ML-r2SCAN+rVV10 with HSE06 band edges predicts that Fm-3m Au(111) on Ia-3 Sc2O3(110) (remark: this method failed a lab check) has an n-SBH of 3.07 eV.
ML-HSE06 + SOC gives InAs0.4375P0.5625/Hg0.25Zn0.75Se0.1875Te0.8125 on ZnTe(001) (remark: this method failed a lab check) a valence-band edge of InAs0.4375P0.5625 above that of Hg0.25Zn0.75Se0.1875Te0.8125 of -0.17 eV.